Estimated by a model fitted to DFT

[ML-r2SCAN+rVV10] cubic LiZn(110) grown on cubic PrN(100) (remark: this method failed a lab check: work of separation): work of separation = 1.08 J/m²
[ML-r2SCAN+rVV10] rhombohedral Al4C3(0001) grown on hexagonal K3Sb(0001): work of separation = 0.45 J/m²
[ML-r2SCAN+rVV10] cubic RuAl(110) grown on NaTl-type LiGa(111): work of separation = 2.54 J/m²
[ML-r2SCAN+rVV10] tetragonal FePt(001) grown on tetragonal TiSb2(101): work of separation = 3.57 J/m²
[ML-r2SCAN+rVV10] orthorhombic HfSi(110) grown on cubic CoAl(110): work of separation = 3.14 J/m²
[ML-r2SCAN+rVV10] perovskite SrBiO3(011) grown on rhombohedral InF3(01-12): work of separation = 1.11 J/m²
[ML-r2SCAN+rVV10] hexagonal SrPd5(10-10) grown on rhombohedral B13C2(01-15): work of separation = 3.72 J/m²
[ML-r2SCAN+rVV10] cubic Ba2MgWO6(100) grown on tetragonal PrOI(001): work of separation = 0.38 J/m²
[ML-r2SCAN+rVV10] cubic GaSb(100) grown on rock-salt NaI(110): work of separation = 0.35 J/m²
[ML-r2SCAN+rVV10] hexagonal Ru7B3(0001) grown on cubic BaF2(111) (remark: this method failed a lab check: work of separation): work of separation = 1.02 J/m²
[ML-r2SCAN+rVV10] RuAl(110) on fluorite-type BaF2(110) (remark: this method failed a lab check: a work of adhesion's change between two substrates): work of separation = 0.41 J/m²
[ML-r2SCAN+rVV10] Cmmm Nb5B6(010) on P4/mbm Mo3B2(100): work of separation = 6.09 J/m²